Values estimated by a neural network for possibly hypothetical materials (not first-principles results)

amorphous In27Ti14S59 was studied in ML-r2SCAN+rVV10 (remark: a learned potential made the glass), where its mass per unit volume equals 4.17 g/cm^3.